1. Sc2Sn2O7 [Pmmn], temperature: 300: ML-r2SCAN direction-averaged phonon thermal conductivity of the isotopically pure crystal at 300 K from the Boltzmann transport equation with r2SCAN 4 W m-1 K-1
2. bismuth niobate [No. 15], at a temperature of 300 K: ML-r2SCAN isotope-pure lattice thermal conductivity (LTC) 2.2 W m-1 K-1
3. Sr2LaYCr2Tc2O12 [P21], at 300 K: ML-r²SCAN+U isotope-pure lattice thermal conductivity (LTC) 4 W m-1 K-1
4. Pt2Fe2O7 [No. 227], at a temperature of 300 K: ML-r²SCAN+U isotope-pure lattice thermal conductivity (LTC) 7 W m-1 K-1
5. ScCuO2 [R-3m]: ML-r2SCAN direction-averaged phonon thermal conductivity of the isotopically pure crystal at 300 K from the Boltzmann transport equation with r2SCAN 25 W m-1 K-1
6. Pt2Os2Sn5Nb4Ca2 [No. 122], at a temperature of 300 K: ML-r2SCAN isotope-pure lattice thermal conductivity (LTC) 5 W m-1 K-1
7. FeCu2TeO6 [No. 1], at a temperature of 300 K: ML-r²SCAN+U isotope-pure lattice thermal conductivity (LTC) 5 W m-1 K-1
8. Zn6Be5Mg3S14 [No. 7], temperature: 300: ML-r2SCAN direction-averaged phonon thermal conductivity of the isotopically pure crystal at 300 K from the Boltzmann transport equation with r2SCAN 12 W m-1 K-1
9. magnesium thiogallate [No. 62]: ML-r2SCAN direction-averaged phonon thermal conductivity of the isotopically pure crystal at 300 K from the Boltzmann transport equation with r2SCAN 4 W m-1 K-1
10. LiAlO2 [R-3m], at 300 K: ML-r2SCAN isotope-pure lattice thermal conductivity (LTC) 25 W m-1 K-1
11. ZnCaBaP2 [No. 36]: ML-r²SCAN+rVV10 direction-averaged phonon thermal conductivity of the isotopically pure crystal at 300 K from the Boltzmann transport equation with r2SCAN 2.6 W m-1 K-1
12. CuGaMoO5 [Pbca], at 300 K: ML-r2SCAN isotope-pure lattice thermal conductivity (LTC) 1.6 W m-1 K-1